Estimates, from a fitted model

For each compound: ML-estimated highest phonon frequency [THz]; ML-estimated thermal conductivity [W/m·K]; ML-estimated characteristic Debye temperature [K]; ML-estimated Young's modulus [GPa]; ML-estimated ΔH_f [eV per atom]
SrZr(SiO3)3: 33 2.52 560 150 -3.36
As1.26Sb0.74O3: 24 1.83 250 39 -1.40
AlIn9GaSb11: 8.6 3.97 210 58 -0.16
AlRe12N2: 14 20.3 370 400 -0.12
Mg2PbS4 (#62): 12 1.17 270 62 -1.05
NiSeCl6O25: 40 2.08 270 27 -0.24
sodium hexabromorhenate (Na2ReBr6): 7.6 0.73 130 17 -1.06
Ca2.55Sr0.45PI3: 7.8 1.07 210 42 -1.75
Al0.89Ni0.12B1.88: 28 77 880 290 -0.17
Ce0.96Sm0.04: 5.7 8.6 140 33 -0.07
CTeIF3: 35 1.02 140 14 -1.11